Within ML-r2SCAN+rVV10 with HSE06 band edges, I4/mmm In(001) on I-42d CuGaSe2(101) (remark: this method failed a lab check) is found to have a Schottky barrier Φ_n of 0.5 eV.